Output of a DFT surrogate for known or invented materials

crystal	symmetry	system	method	remark	result
Ca4PBr5	No. 11	Li_Ca center	an ML model of the study of a defect (r²SCAN+rVV10, against HSE06's band edges)	further charges may be stable	ΔH_f of the defect at E_F = E_VBM + E_g/2 in its most favorable growth limit 0.51 eV
CuRu2O6	No. 136	-	ML-r2SCAN meta-GGA	-	bulk modulus K 214 GPa
LiMnFeO4	No. 74	Mg_Li center, at the allowed chemical potentials that minimize its formation energy	ML-r²SCAN with HSE06 band edges	further charges may be stable	formation energy (E_F = E_g/2) -0.34 eV
Mg2Ti3O8	No. 186	Ce_Ti center	ML-HSE06 hybrid DFT	further charges may be stable	(+1/0) CTL above the VBM 1.13 eV
BaAgSn3	No. 107	(1 0 0)-oriented surface	ML-DFT-LDA	-	vacuum work function 3.85 eV
post-aragonite barium carbonate	-	K_Ba center	ML-DD-RSH-CAM	further charges may be stable	(0/−1) CTL above the VBM 1.78 eV
YIn5Fe9Si21	No. 143	Si–Fe antisite pair, charge: 0	ML-r2SCAN meta-GGA	-	antisite pair formation energy (nearby sites) 1.88 eV
Hf6ZnCo8Si18	No. 12	(1 1 -2)-oriented surface	ML-r2SCAN meta-GGA	-	vacuum work function 4.48 eV
I4/mmm In(101) on P-3m1 MgI2(0001), fit 2	-	-	ML-r²SCAN+rVV10	this method failed a lab check	work of separation (WoS) 0.24 J/m2
Ti2Ga5Mo9N17	Cmme	(010) surface	ML-r2SCAN meta-GGA	-	surface energy per unit area 1.88 J/m2
Ge0.90625Si0.09375/Ga0.5625In0.4375P heterojunction on a (001) Si0.75Ge0.25 substrate	-	-	ML-HSE06 + SOC	this method failed a lab check	conduction band lineup (In0.4375Ga0.5625P measured from Si0.09375Ge0.90625) 0.10 eV
a-Al-Si-As (39 at.% Si and 5 at.% As, balance Al)	-	-	ML-r²SCAN with HSE06's shift	a learned potential made the glass; this method failed a lab check	predicted Tauc bandgap E_g 1.76 eV